Values estimated by a neural network for materials that may not exist (not calculations)

Formula, Symmetry, Case, Functional, Remark, Ionization energy [eV]
Al3Te5, No. 14, (30-1) surface plane, ML-r2SCAN, -, 5.25
zinc germanium arsenide, No. 92, (100) surface plane, ML-r2SCAN, -, 5.07
BaO6Si2Sn, No. 63, (001) surface plane, ML-r2SCAN, -, 4.43
SrY2Al2O7, I4/mmm, (001) surface, ML-r2SCAN+rVV10, -, 4.66
IrFeSc2O6, P31m, (2-1-11) surface, ML-r2SCAN, -, 4.80
BO3PSr3, No. 194, (10-12) surface plane, ML-r2SCAN+rVV10, -, 2.22
As4FrSe7, No. 12, (51-2) surface plane, ML-r2SCAN, -, 4.75
copper(II) nitrate, No. 36, (010) surface plane, ML-r2SCAN+U, -, 7.91
Al2AsIrS3Se, No. 166, (11-20) surface plane, ML-r2SCAN+rVV10, -, 5.36
Na5Sb3Ti, No. 15, (301) surface plane, ML-r2SCAN, -, 3.29
CeHo3S6, No. 11, (110) surface plane, ML-r2SCAN, 4f levels left out, 4.70
Y2Ni2O5, C2/c, (110) surface, ML-r2SCAN, -, 4.21
KNaAgPS4, I-4, (112) surface, ML-r2SCAN, -, 5.12
K4SiTe4, No. 215, (100) surface plane, ML-r2SCAN+rVV10, -, 4.02
AlGeSe3, P-31m, (11-21) surface, ML-r2SCAN+rVV10, -, 5.98
Al4SiMo4O14, P1, (323) surface, ML-PBEsol, -, 4.80
Bi3ClS4, No. 12, (100) surface plane, ML-r2SCAN, -, 6.28
AlVO4, Pbcn, (110) surface, ML-r2SCAN, -, 8.19
BaNbO6SrY, No. 2, (010) surface plane, ML-r2SCAN, -, 5.16
C7H5I2O2Re, No. 12, (110) surface plane, ML-r2SCAN, -, 5.53
Mo2NaO8Sm, No. 13, (100) surface plane, ML-r2SCAN, 4f levels left out, 6.83
O6TiY3, No. 6, (12-1) surface plane, ML-r2SCAN+U, -, 3.11
Sr2VSbO6, Cmc21, (110) surface, ML-r2SCAN, -, 4.75
InN2Y, No. 166, (10-11) surface plane, ML-r2SCAN+rVV10, -, 3.94